Task: estimate the ML-r²SCAN result for a HfGe<sub>2</sub>/CdSe(10-10) stack.
Answer: interface energy -0.26 J/m²